Estimates, from a fitted model

# ML-estimated thermal conductivity [W/(m K)]; ML-estimated compression modulus [gigapascals]; ML-estimated Hill shear modulus [GPa]
lutetium zinc sulfide Lu2ZnS4 3.17 77 31.3
Mo5Ge1.21P1.79 12.5 240 109
silver rubidium iodide AgRbI2 0.329 15 6.0
TlHgP3S6 0.84 20 10.6
Ta2Ru3 14.3 260 90
Cs4Y3Ga3Pd6Se17 0.75 28 15.0
gold aluminum silicide Au4AlSi10 27.4 120 41.0
ordered NaSi1.5Ge1.5 4.40 45 23.9
CrTe4In2 0.98 27 14.6
cadmium silver tin selenide CdAg2SnSe4 0.80 45 13.1
Ga2S2.65Te0.35 2.09 38 22.3
AlCuF6Na (space group P321) 2.81 56 32.3
orthorhombic ZrI2O (space group Immm) 2.26 28 17.0
RbLuHf2Te2O12 3.00 120 58
Tl2.95K0.05SbSe4 0.338 21 7.7
calcium tin fluoride CaSnF6 4.03 11 14.9